Estimated by a model fitted to DFT

formula & symmetry & system & method & remark & result \\
\hline
diamond cubic Si & Fd-3m & O interstitial beside a Mn interstitial & ML-predicted HSE06 & - & binding energy of the neutral pair 0.65 eV \\
HfZrO4 & Pc & complex of Cd at a Hf site and Ga at an O site, an ordered alloy & ML-HSE06 & shallow levels aren't counted & +3/+1 level, VBM-referenced 2.54 eV \\
tetragonal ZrO2 & - & +5 state of As(i) & surrogate r2SCAN & - & migration barrier 2.62 eV \\
m-HfO2 & - & interstitial K atom as a nearest neighbour of one Y atom in place of a host Hf atom & ML-HSE06 & - & binding energy (attraction positive) for Y_Hf(-1) + K_i(+1) → Y_Hf–K_i(0) 0.35 eV \\